Estimates from a network trained on simulations for possibly hypothetical materials (not first-principles results)

Mo<sub>2</sub>PtY<sub>3</sub>Zn<sub>3</sub> (P-6m2) was studied in ML-DFT (r2SCAN), where its cell volume per atom equals 19.5 A^3/atom.